Output of a DFT surrogate for materials that may not exist:

Within ML-r2SCAN, hexagonal Sn2In3RuBa3 (space group No. 189) is found to have an ωp of 2.49 eV.

Within ML-HSE06 + spin-orbit coupling, the junction between AlxGa1−xN (x = 0.25) and Mg0.125Cd0.25Zn0.625O, pseudomorphic on GaN(0001) (remark: this method failed a lab check) is found to have a conduction band lineup (second layer measured from the first layer) of -1.06 eV.

Within ML-r²SCAN+rVV10, amorphous Zn41B35Si24 oxide (remark: a learned potential made the glass) is found to have an energy of formation ΔEf of -2.33 eV/atom.

Na3WO3N (space group Pna21) was studied in ML-HSE06, where its estimated energy gap equals 5.07 eV.